# Approximate values from a learned model for possibly hypothetical materials

Within ML-r²SCAN with HSE06 band edges, Cu on Ca's site in Ca5CuO6 (space group P1) (remark: further charges may be stable) is found to have an E(+/0) - E_VBM of 1.08 eV.
Within an ML model of a learned potential, amorphous As19Sb13Si4Te64 is found to have a mass density ρ_m of 5.58 g/cm^3.
Within ML-r²SCAN+rVV10, amorphous Si76La22Al2 oxynitride with 56% N (remark: a learned potential made the glass) is found to have a material density of 3.85 g/cm^3.
tetragonal Ca4P2O(001) on a rhombohedral Sr3P2O8(0001) substrate was studied in ML-r²SCAN+rVV10 with HSE06 band edges, where its valence band offset (Ca4P2O relative to Sr3P2O8) equals 3.79 eV.
Within ML-r²SCAN, quasi-harmonic to first order, scandium vanadium oxide (Sc2V2O7) (space group P-1, #2) is found to have an α_V/3 at 300 K (r2SCAN) of 5.1 ppm/K.
Within ML-r2SCAN meta-GGA, Sr4NiBeW2O12 (space group P4/m, #83) is found to have a hole effective mass of 2.22 m₀.
Within ML-r²SCAN+U, SrZnF4 (space group C2/c) is found to have a ΔH_f of -3.41 eV per atom.
the Fe-Ni-Rh compound Fe8NiRh7 (space group Pm-3m, #221) was studied in ML-r2SCAN meta-GGA, where its modulus of elasticity in shear equals 78 GPa.
Within ML-r²SCAN+rVV10 with HSE06 band edges, a film of cubic CuAu3(100) on cubic MgS(100) (remark: this method failed a lab check) is found to have a barrier height Φ_Bn of 1.47 eV.
Within ML-HSE06+SOC, the InP0.4375As0.5625/Al0.625Ga0.375As0.5Sb0.5 interface grown on AlP0.25Sb0.75(001) (remark: this method failed a lab check) is found to have a valence band offset (InAs0.5625P0.4375 relative to Al0.625Ga0.375As0.5Sb0.5) of -0.28 eV.
WS2 monolayer contacted by VS2 was studied in ML-r²SCAN+rVV10, where its energy per unit area to separate the interface into unrelaxed slabs equals 0.32 J/m2.
Within ML-r2SCAN meta-GGA, the Ga-Zn-Sn compound Ga14ZnSn (space group C222, #21) is found to have an estimated VBM–CBM gap of 0.00 eV.
amorphous silicon yttrium oxide (Si0.86Y0.14O1.93) was studied in an ML model of a learned potential, where its mass density ρ_m equals 2.55 g/cm^3.
Within ML-r2SCAN meta-GGA, strontium calcium magnesium fluoride (SrCaMgF6) (space group P-31c, #163) is found to have an ε_s of 6.49.
Within ML-r2SCAN meta-GGA, Na4Ca(CN2)3 (space group Im-3m) is found to have a conduction-band effective mass of 0.64 m₀.
Ba2RaCaSe4O16 (space group P-4, #81) was studied in ML-HSE06 hybrid DFT, where its estimated VBM–CBM gap equals 5.78 eV.